Rough figures, taken from calculations and perturbed at random.

Based on approximate DFT (r2SCAN), the interface segregation energy E_seg with respect to bulk Si for the Si0.5Ge0.5/Si(110) heterostructure with an interfacial Ge or Si atom replaced by Bi (1.19 × 10¹⁴ atoms per square centimeter) (remark: the alloy is an ordered stand-in) is estimated at 0.0 eV.
The approximate hybrid DFT (HSE06) energy of segregation to the interface from within In0.5Ga0.5P for substitutional Bi on the P site at the In0.5Al0.5P/In0.5Ga0.5P(001) interface (1.55 × 10¹⁴ atoms per square centimeter) is -0.02 eV.
Using approximate DFT (r2SCAN), we find that the energy of segregation to the interface from within Al0.25Ga0.75As for substitutional S on the As site at the Al0.25Ga0.75As/GaAs(001) interface (0.78 × 10¹⁴ atoms per square centimeter) is about -0.02 eV.
If you need the energy of segregation to the interface from within Si0.5Ge0.5 for the Si0.5Ge0.5/Si(001) heterostructure with an interfacial Ge or Si atom replaced by Mg (0.84 × 10¹⁴ atoms per square centimeter) (remark: the alloy is an ordered stand-in), approximate DFT (r2SCAN) gives about 0.20 eV.
For reference, the approximate hybrid DFT (HSE06) energy of segregation to the interface from within Si0.5Ge0.5 for Bi in place of Ge or Si at the interface of Si0.5Ge0.5 on Si(110) (1.19×10¹⁴ per cm²) (remark: the alloy is an ordered stand-in) is -0.09 eV.
This section concerns Te in place of Ge or Si at the interface of Si0.5Ge0.5 on Si(001) (1.69×10¹⁴ per cm²) (remark: the alloy is an ordered stand-in), whose interface segregation energy E_seg with respect to bulk Si in approximate DFT (r2SCAN) is -0.1 eV.
Our approximate hybrid DFT (HSE06) estimate of the energy of segregation to the interface from within In0.5Ga0.5As for an interstitial hydrogen atom at the interface of In0.5Al0.5As grown on (001)-oriented In0.5Ga0.5As (1.44 × 10¹⁴ atoms per square centimeter) is about 0.00 eV.
For substitutional As on the N site at the Al0.25Ga0.75N/GaN(0001) interface (2.85 × 10¹⁴ atoms per square centimeter), we find the approximate DFT (r2SCAN) energy of segregation to the interface from within Al0.25Ga0.75N to be about -0.39 eV.
The approximate DFT (r2SCAN) functional places the energy of segregation to the interface from within Si0.75Ge0.25 for the Si0.75Ge0.25/Si(001) heterostructure with an interfacial Ge or Si atom replaced by C (1.69 × 10¹⁴ atoms per square centimeter) (remark: the alloy is an ordered stand-in) at about -0.1 eV.
Approximate hybrid DFT (HSE06) puts the energy of segregation to the interface from within In0.25Ga0.75N for B replacing Ga or In at the interface of In0.25Ga0.75N grown on GaN(0001) (2.85 × 10¹⁴ atoms per square centimeter) at -0.14 eV.
Applied to H as an interstitial at the interface of Ge on Si0.25Ge0.75(001) (1.59×10¹⁴ per cm²) (remark: the alloy is an ordered stand-in), approximate DFT (r2SCAN) gives the energy of segregation to the interface from within Si0.25Ge0.75 as about 0.10 eV.
In the approximate DFT (r2SCAN) description of Sc in place of Al or Ga at the interface of Al0.25Ga0.75N on GaN(0001) (2.85×10¹⁴ per cm²), the energy of segregation to the interface from within Al0.25Ga0.75N is about 0.1 eV.
The approximate DFT (r2SCAN) value of the interface segregation energy E_seg with respect to bulk Si for the Si/Si0.75Ge0.25(001) heterostructure with As replacing an interfacial Ge or Si atom (0.83 × 10¹⁴ atoms per square centimeter) (remark: the alloy is an ordered stand-in) is 0.02 eV.
For a system consisting of substitutional N on the As site at the AlAs/GaAs(001) interface (0.78 × 10¹⁴ atoms per square centimeter), the approximate DFT (r2SCAN) energy of segregation to the interface from within AlAs is about 0.0 eV.
The approximate DFT (r2SCAN) interface segregation energy E_seg with respect to bulk Si for H in an interfacial interstitial site of the Si-on-Si0.75Ge0.25(001) heterostructure (1.66 × 10¹⁴ atoms per square centimeter) (remark: the alloy is an ordered stand-in) is about 0.0 eV.
In approximate hybrid DFT (HSE06), the interface segregation energy E_seg with respect to bulk Si associated with substitutional Zn on the Si site at the GaP/Si(001) interface (1.69 × 10¹⁴ atoms per square centimeter) is -0.89 eV.
